# Output of a DFT surrogate for materials that may not exist

With ML-r²SCAN+rVV10, we obtain for a (011)-oriented surface of Hf2N2Se (Immm) an ionisation energy of 5.6 eV.

With ML-r2SCAN, we obtain for a (110)-oriented surface of Ge2As2S7 (P-1) an ionisation energy of 6.3 eV.